Calculated results with some random noise added

approximate DFT-HSE06 predicts that Sr incorporated on the Hf sublattice paired with F incorporated on the O sublattice (Sr_Hf–F_O) in monoclinic HfO2 in P2_1/c (remark: the host may rearrange around F_O–Sr_Hf(+1)) has a transition level below conduction band (+1/-1) of 4.54 eV.
approximate DFT-HSE06 gives Mg incorporated on the Zn sublattice paired with Ag incorporated on the Zn sublattice (Mg_Zn–Ag_Zn) in ZnO a transition level below conduction band (+1/0) of 2.17 eV.